Within ML-r²SCAN+rVV10, BaSe₃ (barium triselenide) in Pc, #7 (at T = 300 K) is found to have a percentage contribution of tunneling to thermal conductivity of 27. Within ML-DFT-r2SCAN, Cu₂SiSe₂S in Cmc2₁, #36 (at T = 300 K) is found to have a percentage contribution of tunneling to thermal conductivity of 3. NiMgGd₂O₆ in P2₁/c, #14 (at T = 300 K) was studied in ML-DFT-r2SCAN, where its percentage contribution of tunneling to thermal conductivity equals 5. Within ML-r²SCAN+rVV10, AsSbSe4 in Pm (at 300 K) is found to have a percentage contribution of tunneling to thermal conductivity of 11. Within ML-DFT-r2SCAN, TlMnP3S6 in P31c (at 300 K) is found to have a percentage contribution of tunneling to thermal conductivity of 18. ZrNi₃O₅ in Pca2₁, #29 (at T = 300 K) was studied in ML-r²SCAN+U, where its percentage contribution of tunneling to thermal conductivity equals 8. RhNaO₂ in R3̄m, #166 (at T = 300 K) was studied in ML-DFT-r2SCAN, where its percentage contribution of tunneling to thermal conductivity equals 0. chalcopyrite In₀.₅Ga₀.₅Sb (at T = 300 K) was studied in ML-r²SCAN+rVV10, where its percentage contribution of tunneling to thermal conductivity equals 1.